Machine-learning estimates for possibly hypothetical materials (not calculations)

crystal  space group  theory  remark  result
TiAl3GaCu10Ge2  Pmmn  ML-PBEsol  -  estimated electronic band gap 0.00 eV
a-SiO2/a-HfO2 heterostructure with a ternary oxide interlayer of 50 cation% Nb and 50 cation% Po  -  ML-r2SCAN  a learned potential made the glass; this method failed a lab check; the HfO2 is largely crystalline  V_t shift -0.784 V